ML-r²SCAN predicts that a (310)-oriented tetragonal Nb2Co2InSb surface (I-42d) (from the bulk band edges) has an ionization potential (IP) of 4.56 eV. ML-r²SCAN predicts that a (10-1)-oriented monoclinic BaSe2 surface (P2_1/c) (from the bulk band edges) has an ionization potential (IP) of 4.37 eV. ML-r²SCAN gives a (010)-oriented monoclinic PtSbP surface (P2_1/c) (from the bulk band edges) an ionization potential (IP) of 5.20 eV. ML-r2SCAN+rVV10 predicts that a (100)-oriented cubic ordered CdTe0.875Se0.125 surface (F-43m) (from the bulk band edges) has an ionization potential (IP) of 5.39 eV.